Surrogate-model predictions

wurtzite gallium nitride (P63mc, No. 186), pair made of substitutional Si on the Ga site and an interstitial Fe atom by ML-predicted hybrid DFT (HSE06) (remark: shallow levels aren't counted) → double donor level (2+/+) above E_v 2.13 eV